Values estimated by a neural network (not first-principles results).

1. amorphous Ge23Sn59Te18: ML-r2SCAN+rVV10 (remark: a learned potential made the glass) ΔEf 0.10 eV per atom
2. amorphous B69N19O3Si9 (ρ = 2.273 g/cm³): ML-r2SCAN+rVV10 (remark: a learned potential made the glass) ΔEf -0.25 eV per atom
3. amorphous Ge26Sb19Se55: ML-r2SCAN+rVV10 (remark: a learned potential made the glass) ΔEf -0.15 eV per atom
4. amorphous Fe69Ni16P8B7: ML-DFT-r2SCAN (remark: a learned potential made the glass) ΔEf -0.01 eV per atom
5. amorphous La0.93Hf0.07O1.535: ML-r2SCAN+rVV10 (remark: a learned potential made the glass) ΔEf -3.68 eV per atom
6. amorphous Ge4S86Te10: ML-r2SCAN+rVV10 (remark: a learned potential made the glass) ΔEf 0.07 eV per atom
7. amorphous In27S4Se69: ML-r2SCAN+rVV10 (remark: a learned potential made the glass) ΔEf -0.34 eV per atom
8. amorphous Bi48Al28Nb24 oxide: ML-r2SCAN+rVV10 (remark: a learned potential made the glass) ΔEf -2.29 eV per atom
9. amorphous Ga6In12Se68Te14: ML-r2SCAN+rVV10 (remark: a learned potential made the glass) ΔEf -0.19 eV per atom
10. amorphous Ge23Se49Te28: ML-r2SCAN+rVV10 (remark: a learned potential made the glass) ΔEf -0.09 eV per atom
11. amorphous Zr0.83La0.11Ti0.06O1.945: ML-r2SCAN+rVV10 (remark: a learned potential made the glass) ΔEf -3.67 eV per atom
12. amorphous As19S52Sb29: ML-r2SCAN+rVV10 (remark: a learned potential made the glass) ΔEf -0.13 eV per atom
13. amorphous Ta70W19Ba11 oxide: ML-r2SCAN+rVV10 (remark: a learned potential made the glass) ΔEf -2.91 eV per atom
14. amorphous Si70Pd30 oxynitride with 38% N: ML-r2SCAN+rVV10 (remark: a learned potential made the glass) ΔEf -1.80 eV per atom
15. amorphous Sn23Te77: ML-r2SCAN+rVV10 (remark: a learned potential made the glass) ΔEf 0.01 eV per atom
16. amorphous In0.78Sn0.14Ga0.08O1.57: ML-r2SCAN+rVV10 (remark: a learned potential made the glass) ΔEf -1.79 eV per atom
17. amorphous Hf0.54Ta0.38Ba0.08O2.11: ML-r2SCAN+rVV10 (remark: a learned potential made the glass) ΔEf -3.45 eV per atom
18. amorphous Ge0.63Si0.22Li0.08Nb0.07O1.915: ML-r2SCAN+rVV10 (remark: a learned potential made the glass) ΔEf -2.11 eV per atom
19. amorphous Ti0.48Si0.37Nb0.15O2.075: ML-r2SCAN+rVV10 (remark: a learned potential made the glass) ΔEf -3.08 eV per atom
20. amorphous In19Sb7Se16Te58: ML-r2SCAN+rVV10 (remark: a learned potential made the glass) ΔEf -0.17 eV per atom
21. amorphous B0.76Si0.24 (ρ = 2.282 g/cm³): ML-r2SCAN+rVV10 (remark: a learned potential made the glass) ΔEf 0.28 eV per atom
22. amorphous Hf0.81Sc0.12Y0.07O1.905: ML-r2SCAN+rVV10 (remark: a learned potential made the glass) ΔEf -3.76 eV per atom
23. amorphous Si–C–N–H (38 at.% Si, 24 at.% C, 16 at.% N and 22 at.% H, ρ = 2.001 g/cm³): ML-r2SCAN+rVV10 (remark: a learned potential made the glass) ΔEf -0.18 eV per atom
24. amorphous Sn42Si34Sb24 oxide: ML-r2SCAN+rVV10 (remark: a learned potential made the glass) ΔEf -2.04 eV per atom